Estimates for ideal, clean interfaces

- cubic ScB12 (111)/rock-salt PaN (111) junction: estimated r2SCAN+rVV10 ideal work of separation (W_sep) 5.36 J m-2
- trigonal Sc2C (01-11)/CsCl-type HoHg (100) junction: estimated r2SCAN+rVV10 ideal work of separation (W_sep) 2.25 J m-2
- cubic Co2MnSi (110)/hexagonal Ta4AlC3 (0001) junction: estimated r2SCAN+rVV10 ideal work of separation (W_sep) 4.64 J m-2
- tetragonal Pt3Ge (211)/cubic Ir (111) junction: estimated r2SCAN+rVV10 ideal work of separation (W_sep) 3.86 J m-2
- W (110) in contact with C49-structured TiSi2 (001): estimated r2SCAN+rVV10 (remark: this method has passed no lab check, and failed one on pairs that react) separation work 4.26 J m-2
- Pm-3m TbZn(110) on P4/mbm Ta3B2(100): estimated r2SCAN+rVV10 ideal work of separation (W_sep) 3.47 J m-2
- cubic YPt3 (111)/orthorhombic TaNi3 (001) junction: estimated r2SCAN+rVV10 ideal work of separation (W_sep) 3.95 J m-2
- WC-type ZrTe (10-11)/trigonal NiTe2 (0001) junction: estimated r2SCAN+rVV10 ideal work of separation (W_sep) 1.67 J m-2
- hexagonal Ru2B3 (10-12)/hexagonal TaS2 (0001) junction: estimated r2SCAN+rVV10 ideal work of separation (W_sep) 1.6 J m-2
- P63/mmc V2GaC(0001) on Pbcn V2C(110): estimated r2SCAN+rVV10 ideal work of separation (W_sep) 4.92 J m-2
- cubic InAs (110)/tetragonal LuPO4 (100) junction: estimated r2SCAN+rVV10 ideal work of separation (W_sep) 0.71 J m-2
- rhombohedral NiCl2 (0001)/orthorhombic BaGeO3 (001) junction: estimated r2SCAN+rVV10 ideal work of separation (W_sep) 0.31 J m-2
- L12 VIr3 (111)/cubic TaIr3 (111) junction: estimated r2SCAN+rVV10 ideal work of separation (W_sep) 6.47 J m-2
- rhombohedral LaCuO3 (01-12)/cubic BaO (100) junction: estimated r2SCAN+rVV10 (remark: this method failed a lab check: work of separation) ideal work of separation (W_sep) 2.68 J m-2
- Os (0001) in contact with WB (110): estimated r2SCAN+rVV10 (remark: this method has passed no lab check, and failed one on pairs that react) separation work 4.68 J m-2
- hexagonal TaSi2 (10-10)/orthorhombic LaScO3 (100) junction: estimated r2SCAN+rVV10 (remark: this method failed a lab check: work of separation) ideal work of separation (W_sep) 1.81 J m-2
- hexagonal Nb4AlC3 (0001)/tetragonal Sn (101) junction: estimated r2SCAN+rVV10 ideal work of separation (W_sep) 3.12 J m-2
- Cmcm ZrSi(010) on I-42d AgAlTe2(110): estimated r2SCAN+rVV10 (remark: this method failed a lab check: work of separation) ideal work of separation (W_sep) 0.79 J m-2
- α-Ti3AlC2 (0001)/cubic TaC (100) junction: estimated r2SCAN+rVV10 ideal work of separation (W_sep) 3.75 J m-2
- tetragonal HfSiS (001)/hexagonal TaSi2 (0001) junction: estimated r2SCAN+rVV10 ideal work of separation (W_sep) 1.03 J m-2
- TiAl (101) in contact with Ti-terminated Ti2SC (0001): estimated r2SCAN+rVV10 (remark: this method has passed no lab check, and failed one on pairs that react) separation work 3.9 J m-2
- hcp Os (10-10)/hexagonal Ta4AlC3 (0001) junction: estimated r2SCAN+rVV10 ideal work of separation (W_sep) 6.27 J m-2
- tetragonal Ti2N (110)/fcc Rh (111) junction: estimated r2SCAN+rVV10 ideal work of separation (W_sep) 5.3 J m-2
- R-3m Bi2Te2Se(0001) on P-3m1 SrMg2Bi2(0001): estimated r2SCAN+rVV10 ideal work of separation (W_sep) 0.36 J m-2
- TiAl (101) in contact with TaC (110): estimated r2SCAN+rVV10 (remark: this method has passed no lab check, and failed one on pairs that react) separation work 4.37 J m-2
- Pm-3m FeNi3(111) on Fm-3m Pb(100): estimated r2SCAN+rVV10 ideal work of separation (W_sep) 2.08 J m-2
- NaCl-type TbTe (100)/hexagonal TaB2 (10-12) junction: estimated r2SCAN+rVV10 ideal work of separation (W_sep) 1.96 J m-2
- La (001) in contact with LiGaO2 (010): estimated r2SCAN+rVV10 (remark: this method failed a lab check: a work of adhesion's change between two substrates) separation work 2.23 J m-2
- orthorhombic Ca2SnO4 (010)/layered LiNbO2 (0001) junction: estimated r2SCAN+rVV10 ideal work of separation (W_sep) 1.6 J m-2
- bcc Nb (111)/cubic ZnSe (110) junction: estimated r2SCAN+rVV10 (remark: this method failed a lab check: work of separation) ideal work of separation (W_sep) 2.3 J m-2
- cubic Mo3Ga (100)/α-Al (111) junction: estimated r2SCAN+rVV10 ideal work of separation (W_sep) 4.15 J m-2
- cubic Y2O3 (110)/tetragonal HfO2 (100) junction: estimated r2SCAN+rVV10 ideal work of separation (W_sep) 3.16 J m-2